Output of a DFT surrogate for real and hypothetical materials.

With ML-r2SCAN, we obtain for YRhBaAl2 intermetallic (I-4m2, No. 119) a shear elastic modulus of 15.7 GPa.

Calculations on non-crystalline Zr–Si–Na–Ga–O (13.8 at.% Zr, 10.8 at.% Si, 8.5 at.% Na, 5.4 at.% Ga and 61.5 at.% O) with ML-r²SCAN+rVV10 (remark: a learned potential made the glass) yield a formation energy per atom (E_form) of -3.02 eV atom⁻¹.

With ML-HSE06+SOC, we obtain for the ZnxCd1−xS (x = 0.5625)/Al0.1875Ga0.8125As0.875P0.125 heterojunction, pseudomorphic on In0.9375Ga0.0625P(110) (remark: this method failed a lab check) a ΔEv (first layer relative to the second layer) of -1.32 eV.

With ML-r2SCAN, we obtain for NH4P4F13 (I-4, No. 82) a me* of 2.30 m₀.

Calculations on Na2ThMoO6 (sodium thorium molybdenum oxide) (Cmc2_1, No. 36) with ML-r2SCAN yield a me* of 6.4 m₀.

Calculations on BaTiO3/PbZrO3 on LaInO3(001) with an ML model of a dielectric-dependent hybrid+SOC (remark: this method failed a lab check) yield a ΔEc (second layer relative to the first layer) of 0.91 eV.

With ML-r2SCAN, we obtain for the (201) surface plane of CsKSn2O3 (cesium potassium tin oxide) (Pm, No. 6) (from the bulk band edges) a VBM depth below vacuum of 3.27 eV.

With ML-HSE06+SOC, we obtain for the ZnS/AlAs heterojunction, pseudomorphic on ZnSe(001) (remark: this method failed a lab check) a ΔEv (first layer relative to the second layer) of -0.97 eV.

With ML-r2SCAN, we obtain for the (112) surface plane of CuPbPO4 (Immm, No. 71) a VBM depth below vacuum of 5.50 eV.

With an ML model of a learned potential, we obtain for non-crystalline SbS (atomic ratio Sb:S = 44:56) a density ρ of 4.13 g cm⁻³.

Calculations on the (211) surface plane of Mo3Ge (molybdenum germanide) (Pm-3n, No. 223) with ML-PBEsol yield a work function of 4.36 eV.

Calculations on KSnS3 (potassium tin sulfide) (P-1, No. 2) with ML-r²SCAN+rVV10 yield an enthalpy of formation of -0.81 eV atom⁻¹.

Calculations on Ti2Co5InAs2 (titanium cobalt indium arsenide) (P4/mbm, No. 127) with ML-r2SCAN yield an estimated band gap of 0.00 eV.

Calculations on Gd3BaO (gadolinium barium oxide) (Pm-3m, No. 221) with ML-r²SCAN, quasi-harmonic to first order yield an αV/3 at room temperature (r2SCAN) of 13.4 ppm/°C.

Calculations on a-FeCrP (atomic ratio Fe:Cr:P = 69:13:18) with ML-r2SCAN (remark: a learned potential made the glass) yield a formation energy per atom (E_form) of -0.03 eV atom⁻¹.

With ML-r2SCAN, we obtain for SrAu10P2 (strontium gold phosphide) (Fmmm, No. 69) a plasma frequency of 4.03 eV.

Calculations on CdSrBr2F2 (P4mm, No. 99) with ML-HSE06 yield an enthalpy of formation of -2.48 eV atom⁻¹.

With ML-HSE06+SOC, we obtain for Hg0.25Zn0.5625Cd0.1875Se0.4375Te0.5625/In0.9375Ga0.0625As on InAs(001) (remark: this method failed a lab check) a ΔEv (first layer relative to the second layer) of -0.14 eV.

Calculations on non-crystalline Ta–Si–Ti–O–N (15.4 at.% Ta, 13.2 at.% Si, 2.8 at.% Ti, 64.4 at.% O and 4.1 at.% N) with an ML model of a learned potential yield a density ρ of 4.71 g cm⁻³.

Calculations on Sc6Zn8TePt2 (P4/mmm) with ML-r2SCAN yield a shear elastic modulus of 43.3 GPa.

With ML-r2SCAN, we obtain for a stack with a mixed oxide of yttrium (75%) and phosphorus (25%) between amorphous SiO2 and amorphous HfO2 (remark: a learned potential made the glass; this method failed a lab check; the HfO2 is largely crystalline) a shift in threshold voltage of -0.345 V.

With ML-r2SCAN, we obtain for Lu on O-terminated diamond(001) an interface energy E_int of -7.10 J/m^2.

With ML-r2SCAN, we obtain for InAlTe3 (indium aluminum telluride) (Cc, No. 9) an enthalpy of formation of -0.48 eV atom⁻¹.

With ML-DD-RSH-CAM, we obtain for a nitrogen-for-oxygen substitution in Zn2BaSi2O7 (Cmcm, No. 63) (remark: further charges may be stable) a charge-state transition level (0/1-) referenced to the VBM of 4.26 eV.

Calculations on the GaAs1−xPx (x = 0.6875)/InxAl1−xAs (x = 0.0625) heterojunction, pseudomorphic on GaAs0.8125Sb0.1875(001) with ML-HSE06+SOC (remark: this method failed a lab check) yield a ΔEc (second layer relative to the first layer) of 0.08 eV.

Calculations on Eu16HgPt7O24 (europium mercury platinum oxide) (Cmmm, No. 65) with ML-HSE06 yield an estimated band gap of 0.00 eV.

Calculations on Fd-3m YPt2(100) on Pnma CaSnO3(001), fit 2 with ML-r²SCAN+rVV10 with HSE06 band edges (remark: this method failed a lab check) yield a ΦBn of 0.43 eV.

Calculations on non-crystalline AsSeS (atomic ratio As:Se:S = 19:47:34) with ML-r²SCAN+D3 (remark: a learned potential made the glass) yield an estimated band gap Eg excluding band-tail states of 1.81 eV.

Calculations on the (021) surface plane of FeCo2B (iron cobalt boride) (Pnma, No. 62) with ML-r2SCAN yield a surface energy of 2.72 J/m^2.

Calculations on non-crystalline SiCN:H (32 at.% Si, 20 at.% C, 17 at.% N and 31 at.% H, 2.686 g/cm3) with ML-r2SCAN (remark: a learned potential made the glass) yield a static dielectric constant ε0 of 8.3.

With ML-r2SCAN, we obtain for Lu2ZnO4 (Cmc21) (at 300 K) an isotopically pure lattice thermal conductivity of 5.8 W/(m·K).

Calculations on a neutral lead vacancy defect in Fr2PbF4 (francium lead fluoride) (I4/mmm, No. 139) (lead-rich environment) with ML-r2SCAN yield an energy of formation of 4.84 eV.